tetragonal AuGa3La2Ni4 (space group P-4m2) was studied in ML-DFT (r2SCAN), where its energy of the lowest-lying plasmon equals 13.0 eV.

Within ML-DFT (r2SCAN), Nb5Ir4Ti (space group P4/mmm) is found to have an energy of the lowest-lying plasmon of 12.9 eV.

monoclinic CaIr4Sr5 (space group C2/m) was studied in ML-DFT (r2SCAN), where its energy of the lowest-lying plasmon equals 8.8 eV.

monoclinic Co2Y4Zn3 (space group P2/m) was studied in ML-DFT (r2SCAN), where its energy of the lowest-lying plasmon equals 12.9 eV.

Within ML-DFT (r2SCAN), trigonal Co3NiSi10 (space group P-3m1) is found to have an energy of the lowest-lying plasmon of 20.9 eV.

rhombohedral NSe2V2 (space group R-3m) was studied in ML-r²SCAN+rVV10, where its energy of the lowest-lying plasmon equals 18.1 eV.

CeNi2Al5 (space group Immm) was studied in ML-DFT (r2SCAN), where its energy of the lowest-lying plasmon equals 15.1 eV.

LaAuPb (space group P63mc) was studied in ML-DFT (r2SCAN), where its energy of the lowest-lying plasmon equals 11.7 eV.

orthorhombic Ca5Pd3Te2 (space group Cmcm) was studied in ML-DFT (r2SCAN), where its energy of the lowest-lying plasmon equals 10.8 eV.

Within ML-DFT (r2SCAN), TiLi2 (space group Fd-3m) is found to have an energy of the lowest-lying plasmon of 9.3 eV.

Within ML-r²SCAN+rVV10, K6Sr4Hg3Pt2I5 (space group Cmcm) is found to have an energy of the lowest-lying plasmon of 2.2 eV.

tetragonal AsS4Sn9Th (space group I-4) was studied in ML-DFT (r2SCAN), where its energy of the lowest-lying plasmon equals 14.6 eV.

Within ML-DFT (r2SCAN), hexagonal Bi2Mg6V (space group P-62m) is found to have an energy of the lowest-lying plasmon of 12.6 eV.

cubic IrPtRh6 (space group Pm-3) was studied in ML-DFT (r2SCAN), where its energy of the lowest-lying plasmon equals 9.2 eV.

tetragonal AlBaCa (space group I4mm) was studied in ML-DFT (r2SCAN), where its energy of the lowest-lying plasmon equals 9.3 eV.

Within ML-DFT (r2SCAN), cubic In12Pt4Sr (space group Im-3) is found to have an energy of the lowest-lying plasmon of 12.0 eV.

orthorhombic In5Mg2Zn (space group Amm2) was studied in ML-DFT (r2SCAN), where its energy of the lowest-lying plasmon equals 11.3 eV.

tetragonal BaScSe (space group I4/mmm) was studied in ML-r²SCAN+rVV10, where its energy of the lowest-lying plasmon equals 10.1 eV.

ZrPt4Zn (space group Cmcm) was studied in ML-DFT (r2SCAN), where its energy of the lowest-lying plasmon equals 13.7 eV.

Ca2NiGe2Si (space group Fmmm) was studied in ML-DFT (r2SCAN), where its energy of the lowest-lying plasmon equals 14.4 eV.

Within ML-DFT (r2SCAN), tetragonal CuNi4Pt4 (space group I4/mmm) is found to have an energy of the lowest-lying plasmon of 20.9 eV.

Within ML-DFT (r2SCAN), tetragonal In2TaTi (space group P4/mmm) is found to have an energy of the lowest-lying plasmon of 14.5 eV.

Within ML-DFT (r2SCAN), rhombohedral CoMn3TiV (space group R-3m) is found to have an energy of the lowest-lying plasmon of 11.3 eV.

monoclinic Al2B2La2N (space group C2/m) was studied in ML-DFT (r2SCAN), where its energy of the lowest-lying plasmon equals 13.7 eV.

Within ML-DFT (r2SCAN), orthorhombic Mn3Y2Zn5 (space group Ibam) is found to have an energy of the lowest-lying plasmon of 13.5 eV.

Within ML-r²SCAN+rVV10, orthorhombic La3MgSr (space group Cmmm) is found to have an energy of the lowest-lying plasmon of 9.6 eV.

Within ML-r²SCAN+U, cubic O3RaV (space group Pm-3m) is found to have an energy of the lowest-lying plasmon of 1.9 eV.

Within ML-DFT (r2SCAN), trigonal Ga3In3PdSn3 (space group P3m1) is found to have an energy of the lowest-lying plasmon of 12.7 eV.

tetragonal Fe3GaLa2Sn4 (space group P-4m2) was studied in ML-DFT (r2SCAN), where its energy of the lowest-lying plasmon equals 13.5 eV.

Within ML-DFT (r2SCAN), orthorhombic CuLa2Pt2 (space group Immm) is found to have an energy of the lowest-lying plasmon of 11.6 eV.

tetragonal Al7B4Rh4Sc9 (space group P4/m) was studied in ML-DFT (r2SCAN), where its energy of the lowest-lying plasmon equals 15.7 eV.

Within ML-r²SCAN+rVV10, trigonal CS2V2 (space group P-3m1) is found to have an energy of the lowest-lying plasmon of 16.8 eV.